Estimates, from a fitted model

For each compound: ML-estimated bulk modulus [gigapascals]; ML-estimated coefficient of thermal conductivity [W/(m K)]; ML-estimated fusion temperature [kelvin]
YbGe2: 69, 14.2, 1300
Mn₀.₇In₂.₃O₄: 172, 7.2, 1900
Nb₃S: 200, 8.1, 2000
LaFeS₃: 75, 1.58, 1500
KAuCl4O16: 14.4, 1.70, 370
Ti₃Si₀.₇Ge₀.₃C₂: 176, 34.0, 2500
hexagonal HfTaP (space group P6₃/mmc): 189, 18.4, 2800
ZrMoRu0.7Fe0.3: 193, 16.9, 1900
Sr₂CdSbP₆: 48.1, 1.41, 1200
Fe0.94Mg1.06SiO4: 143, 3.40, 1700
Ag₄As₇O₁₂: 32.4, 1.13, 720
tetragonal Ag₂IrSbO₂F₆ (space group P4̄n2): 48.8, 0.87, 770
hexagonal Eu₂ZnAs₂ (space group P6₃/mmc): 51, 1.39, 1600
Na0.9Li0.1Cl: 25.7, 3.24, 950
Hf₃Se: 124, 2.36, 2100
Na2ZnH4: 20.4, 2.46, 560
La3Zn13Rh4: 96, 16.0, 1300
EuSeI: 29.4, 1.30, 1300
SnCl₄ (tetrachlorostannane): 8.1, 1.25, 290
PrFe₃(BO₃)₄: 170, 5.5, 1500
CsClO₂: 16.9, 1.15, 530
Ni₂(OH)₃Br: 45.8, 4.50, 1000
Ba₂Sb₂S₃O₂: 34.0, 1.13, 1200
Cr₀.₅₆V₂.₄₄Si: 187, 11.7, 2100
Pb(IO3)2: 39.8, 1.06, 810
MnH₄: 46.4, 8.6, 710
rhombohedral Na₂Sr(CO₃)₂ (space group R3̄): 51, 1.53, 1100
Fe₀.₀₅Co₂.₉₅O₄: 215, 10.5, 1800
orthorhombic CePRh (space group Pnma): 108, 2.65, 1800
Zr₃Ge₂: 126, 14.6, 2500
YTaCuCO₇: 109, 2.15, 1700
K₃PdF₅: 33.4, 1.73, 960